Surrogate-model predictions

crystal  functional  work of separation [J/m²]
film of tetragonal Pb$_2$ZrTiO$_6$(110) [perovskite (100)] on orthorhombic Sr$_2$Ta$_2$O$_7$(010)  ML-predicted r2SCAN+rVV10  1.3
film of orthorhombic Ru$_5$Si$_3$(010) on orthorhombic CoGe$_2$(201)  ML-predicted r2SCAN+rVV10  3.3